RbAgZrS3 in P21/m, #11 / ML-r2SCAN+rVV10 / energy of formation -1.4 eV/atom